README: all listed values are machine-learned estimates of what the stated method would give and should not be cited as calculations or measurements. Some random noise has been added.

The surrogate DFT-HSE06 number for the binding energy (positive if bound) for neutral pair from neutral constituents of a Bi_O-Te_O pair in hafnon (hafnium silicate) is 0.6 eV.
In surrogate DFT-r2SCAN, the work of separation (relaxed, with the impurity staying on whichever surface gives the lower energy) associated with the La(111)-on-W-terminated tungsten carbide-structured WC(0001) interface carrying 6.8 atoms of S per square nanometre (remark: not checked against measurements) is 1.98 J m-2.
If surrogate DFT-r2SCAN is used for Bi(0001) in contact with fluorite-structured NiSi2(110) across an interface containing 1.57 ML of H (remark: not checked against measurements), the resulting relaxed work of separation (cost per unit area of detaching the film, with the impurity on the more favourable face) is 0.1 J m-2.
Within surrogate r2SCAN+rVV10, the relaxed separation work (lower of the values for leaving the impurity on the film or on the substrate) for Al(111) on B-terminated aluminium diboride-structured TaB2(0001) with H at a dose of 6.9e14 cm^-2 where the two meet (remark: this method has passed no lab check, and failed one on pairs that react) comes to about 1.4 J m-2.
The surrogate r2SCAN+rVV10 relaxed work of separation (cost per unit area of detaching the film, with the impurity on the more favourable face) for the In(101)/zircon-structured ScPO4(100) junction incorporating 6.1 C atoms per square nanometre (remark: this method failed a lab check: a work of adhesion's change between two substrates) is 0.4 J m-2.
Surrogate DFT-r2SCAN predicts the segregation energy (dopant energy at the best interface site minus that inside the semiconductor) for an interface between Sr5Ge3 and Si(110) containing Bi on a host lattice site (remark: an idealized interface) to be -1.51 eV.
Surrogate DFT-HSE06 puts the neutral-interstitial binding energy for interstitial Pd attached to the dopant-decorated vacancy N4V in Si at 0.7 eV.
Here the relaxed film-substrate work of separation for the Ir(001)/bismite-structured Bi2O3(010) interface after the addition of 2.5e14 atoms/cm² of F (remark: this method failed a lab check: a work of adhesion's change between two substrates) is given by surrogate r2SCAN+rVV10 as 1.4 J m-2.
When the Bi(O)–Ag(i) center in θ-Al2O3 (C2/m, monoclinic) is treated with surrogate DFT-HSE06, the pairing energy for neutral defects (positive if bound) is 2.7 eV.
